Surrogate-model predictions

Calculations on MgAl2C2(0001) (P-3m1) on top of CaIr2P2(0001) (P3_221) with ML-r²SCAN+rVV10 yield a work of separation of 1.8 J/m².
Calculations on NbB(010) (Cmcm) on top of RbDyO2(10-14) (R-3m) with ML-r²SCAN+rVV10 (remark: this method failed a lab check: work of separation) yield a work of separation of 1.8 J/m².
Calculations on MgF2(110) (rutile type) covered by Ir(111) with ML-r²SCAN+rVV10 (remark: this method failed a lab check: a work of adhesion's change between two substrates) yield a work of separation of 0.6 J/m².
Calculations on VB2(10-12) (P6/mmm) on top of Rh(100) (Fm-3m) with ML-r²SCAN+rVV10 yield a work of separation of 5.3 J/m².
Calculations on P4/mmm MnPd(101) on C2/m Zn2V2O7(021) with ML-r²SCAN+rVV10 (remark: this method failed a lab check: work of separation) yield a work of separation of 1.8 J/m².
Calculations on TaNi2(001) (I4/mmm) on top of Pa(110) (I4/mmm) with ML-r²SCAN+rVV10 yield a work of separation of 4.3 J/m².
Calculations on NaF(110) (rock salt type) covered by Al3Sc(111) with ML-r²SCAN+rVV10 (remark: this method failed a lab check: a work of adhesion's change between two substrates) yield a work of separation of 0.7 J/m².
With ML-r²SCAN+rVV10, we obtain for Im-3m K(100) on Pm-3m K3OI(100) (remark: this method failed a lab check: work of separation) a work of separation of 0.4 J/m².
Calculations on YB12(111) (Fm-3m) on top of AgCl(100) (Fm-3m) with ML-r²SCAN+rVV10 (remark: this method failed a lab check: work of separation) yield a work of separation of 1.2 J/m².
Calculations on Sc-terminated ScB2(11−21) (aluminium diboride type) covered by Cu(001) with ML-r²SCAN+rVV10 (remark: this method has passed no lab check, and failed one on pairs that react) yield a work of separation of 3 J/m².
With ML-r²SCAN+rVV10, we obtain for Sc2C(0001) (P-3m1) on top of AuSn4(001) (Ccce) a work of separation of 2.4 J/m².
With ML-r²SCAN+rVV10, we obtain for HoTl(100) (Pm-3m) on top of GaSe(0001) (P6_3/mmc) (remark: this method failed a lab check: work of separation) a work of separation of 1.3 J/m².
Calculations on SiO2(001) (P4_32_12) on top of KLaO2(10-14) (R-3m) with ML-r²SCAN+rVV10 yield a work of separation of 2.2 J/m².
With ML-r²SCAN+rVV10, we obtain for ZnO(10-10) (P6_3mc) on top of ZnGeN2(100) (Pna2_1) a work of separation of 3.2 J/m².
With ML-r²SCAN+rVV10, we obtain for Fd-3m TiW(110) [bcc (110)] on Pnma Ir2Si(001) a work of separation of 4.9 J/m².
Calculations on Sr2Ru3O10(100) (C2/m) on top of Bi2O2Se(112) (I4/mmm) with ML-r²SCAN+rVV10 (remark: this method failed a lab check: work of separation) yield a work of separation of 1.2 J/m².